Compound, Space group, Functional, m_h [m_e]
CsPrBi2TeCl8, R-3, ML-r2SCAN+rVV10, 5.0
triclinic Cs5Te3ClO5, "P-1, No. 2", ML-r2SCAN+rVV10, 6.1
trigonal FrErTa6Cl18, "P-31c, No. 163", ML-r2SCAN+rVV10, 4.9
triclinic V2W4O17, "P1, No. 1", ML-DFT-r2SCAN, 4.4
triclinic Lu11Sc5O24, "P1, No. 1", ML-DFT-r2SCAN, 6.1
monoclinic Sr2PdMoO6, "C2/m, No. 12", ML-DFT-r2SCAN, 2.65
trigonal Al4In3GaSe9, "P-3m1, No. 164", ML-r2SCAN+rVV10, 0.82
triclinic C12H16F2Pa2O, "P-1, No. 2", ML-r2SCAN+rVV10, 8.7
trigonal KAg3Hg(CN)6, "P312, No. 149", ML-DFT-r2SCAN, 1.75
monoclinic Mg2Ga2IrO6, "C2/m, No. 12", ML-DFT-r2SCAN, 2.82
trigonal AsH3PbSBr3Cl3, "P3m1, No. 156", ML-r2SCAN+rVV10, 1.57
monoclinic RbCaVBr6, "C2, No. 5", ML-r2SCAN+U+rVV10, 10.4
triclinic Cs4Hf4Ag4Te3S9, "P1, No. 1", ML-DFT-r2SCAN, 0.86
Zr2TiCl6, P31, ML-r2SCAN+U+rVV10, 4.6
monoclinic GaAsO4·Cu2O, "C2/c, No. 15", ML-DFT-r2SCAN, 8.0
monoclinic Bi3CrSe6, "P2_1/m, No. 11", ML-r2SCAN+rVV10, 1.09
monoclinic C6H5AuN2O, "P2_1/c, No. 14", ML-r2SCAN+rVV10, 2.38
orthorhombic K3Ba8Al3Fe2O17, "Cmcm, No. 63", ML-DFT-r2SCAN, 17.4
AuInGa14O24, Cc, ML-DFT-r2SCAN, 9.8
orthorhombic Cu2TeSeS2, "Cmc2_1, No. 36", ML-DFT-r2SCAN, 1.12
tetragonal NaAgFe2S4, "I-4, No. 82", ML-DFT-r2SCAN, 1.99
rhombohedral CaGeF6, "R-3, No. 148", ML-DFT-r2SCAN, 17.3
trigonal Li6Gd2MgSn2O11, "P321, No. 150", ML-DFT-r2SCAN, 3.6
triclinic C10H12TaN6O2PdS4, "P-1, No. 2", ML-r2SCAN+rVV10, 8.8